These calculated values have been blurred a little, so none is exact.

Question: For interstitial sodium at the interface of germanium grown on (001)-oriented silicon (1.69×10¹⁴ per cm²), what is the solute segregation energy ΔE_seg referenced to a bulk-like site in Ge in approximate r²SCAN? Answer: about -0.09 eV.
In this work, the Eb(sol–vac) (attraction positive) for Sn migration by the vacancy mechanism in Al (Fm-3m, fcc, on Al's site, paired with a vacancy of Al) at the approximate r²SCAN level is about 0.39 eV.
Within approximate HSE06, the complex binding energy (energy cost of separating the pair) for neutral defects for a beryllium–hydrogen defect pair (Be_Si–H_i) in 4H-silicon carbide comes to 4.1 eV.
What does approximate PBE0 give for the transition level ε(2+/+) measured from the VBM of a niobium–oxygen defect pair (Nb_Hf–O_i) in monoclinic hafnium oxide (remark: Nb_Hf–O_i(+1) is lower with its parts further apart)? 1.45 eV.
Turning to the In-for-Si substitution in layer 2 of a-Ni0.50(Si,Ge)0.50/Si0.5Ge0.5 interface sample 3 (site 1, NN: 2 Ge + 2 Si), the approximate r²SCAN (VASP, relaxed, spin orbit: False) segregation energy with respect to a bulk site amounts to -0.52 eV.
Using approximate r²SCAN+rVV10 with HSE06 band edges, we find that the conduction band offset ΔEc (positive if lower in SnO) for an AlOCl/SnO van der Waals heterostructure is about 0.61 eV.
Approximate PBE0 predicts the transition level ε(2+/+) measured from the VBM for a lanthanum–tantalum defect pair (La_Zr–Ta_Hf) in ordered Hf0.5Zr0.5O2 (#7, an ordered alloy) (remark: the host may rearrange around La_Zr–Ta_Hf(+2)) to be about 0.9 eV.
Turning to Al on Si's site next to C on Si's site in diamond cubic Si (Fd-3m), the approximate HSE06 complex binding energy (energy cost of separating the pair) for neutral defects amounts to 0.76 eV.
Within approximate r²SCAN, the solute segregation energy ΔE_seg referenced to a bulk-like site in Si for the oxygen interstitial defect at the interface formed by Si0.5Ge0.5 on the (110) face of silicon (1.19×10¹⁴ per cm²) (remark: the alloy is an ordered stand-in) comes to about -0.20 eV.
For the complex binding energy (energy cost of separating the pair) for neutral defects for a selenium–selenium defect pair (Se_Si–Se_Si) in diamond cubic silicon (#227), the approximate HSE06 value is about 1.51 eV.
